Estimated by a model fitted to DFT

{"formula": "bixbyite In2O3", "case": "sulfur-tungsten pair (S_O–W_In)", "xc": "ML-estimated DFT-HSE06", "remark": "shallow levels aren't counted", "transition level above valence band (+7/+5) [eV]": 0.06}
{"formula": "wurtzite BeO", "sg": "P63mc, #186", "case": "hafnium-vacancy pair (Hf_Be–V_O)", "xc": "estimated DFT-HSE06", "remark": "shallow levels aren't counted", "transition level above valence band (0/-1) [eV]": 7.14}
{"formula": "low quartz (SiO2)", "case": "rhenium-potassium pair (Re_Si–K_i)", "xc": "surrogate DFT-HSE06", "remark": "shallow levels aren't counted", "transition level above valence band (0/-1) [eV]": 7}
{"formula": "3C-SiC", "case": "boron-palladium pair (B_C–Pd_Si)", "xc": "ML-predicted DFT-HSE06", "remark": "shallow levels aren't counted", "transition level above valence band (0/-1) [eV]": 1.18}
{"formula": "polar orthorhombic HfO2", "sg": "Pca21, #29", "case": "niobium-tungsten pair (Nb_Hf–W_Hf)", "xc": "ML-predicted DFT-HSE06", "remark": "shallow levels aren't counted", "transition level above valence band (+1/0) [eV]": 3.81}
{"formula": "Ga1 N1", "case": "barium-vacancy pair (Ba_Ga–V_N)", "xc": "estimated DFT-HSE06", "remark": "shallow levels aren't counted", "transition level above valence band (+1/0) [eV]": 1.13}
{"formula": "zinc-blende ZnS", "sg": "F-43m", "case": "Ag on Zn's site next to Na on Zn's site", "xc": "ML-estimated DFT-HSE06", "remark": "shallow levels aren't counted", "transition level above valence band (-1/-2) [eV]": 1.17}
{"formula": "monoclinic ZrO2", "sg": "P21/c, #14", "case": "chlorine-iron pair (Cl_O–Fe_Zr)", "xc": "estimated DFT-HSE06", "remark": "shallow levels aren't counted", "transition level above valence band (+1/0) [eV]": 1.11}